* VSeBr (I-4m2): ML-r2SCAN+rVV10 minimum lattice thermal conductivity 0.520 W/(m K)